Estimated by a model fitted to DFT

cubic BN (boron nitride) (No. 216), Br diffusing interstitially, zinc-blende, q = +1 | ML-r2SCAN | migration barrier: 2.5 eV
cubic SiC (silicon carbide) (No. 216), In diffusing interstitially, 3C, q = +1 | ML-estimated r2SCAN | migration barrier: 2.04 eV
monoclinic ZrO$_{2}$ (zirconium dioxide) (No. 14), Cr diffusing interstitially, monoclinic, q = +1 | ML-estimated r2SCAN | migration barrier: 2.7 eV
cubic ZnSe (zinc(II) selenide) (No. 216), vacancy-mediated I diffusion on the Se sublattice, zinc-blende, q = +1 | ML-estimated HSE06 | migration barrier: 2.43 eV